Machine-learning estimates, not calculations

polar orthorhombic HfO2, substitutional As on the O sublattice diffusing with a O vacancy [+1] | ML-predicted r2SCAN | rate-limiting migration barrier: 2.11 eV
tetragonal ZrO2, Ar(i) in charge state 0 | surrogate r2SCAN | rate-limiting migration barrier: 1.23 eV
AlN [P63mc], Sr migration by the vacancy mechanism, wurtzite, on Al's site, paired with a vacancy of Al, charge -4 | surrogate r2SCAN | diffusion barrier: 2.97 eV